Rough figures, taken from calculations and perturbed at random

Compound & Space group & Case & Method & Result \\
\hline
4H-SiC & P6₃mc, #186 & complex formed by P at the Si position and Ge at the Si position & approximate HSE06 & pair binding energy for neutral defects (energy released on pairing) 0.04 eV \\
GaP & - & B hopping between interstitial positions, singly positive & approximate HSE06 & migration barrier for 3D diffusion 0.82 eV \\